Surrogate-model predictions

We ran surrogate HSE06 on an extra, interstitial chromium atom beside fluorine at a nitrogen site in α-GaN and found that its pair binding energy for a Fermi level at mid-gap is -0.61 eV. We ran ML-estimated HSE06 on Ag on the Hf site next to an O interstitial in monoclinic HfO2 and found that its equilibrium binding energy at the host's own trapped hole's level is 0.26 eV.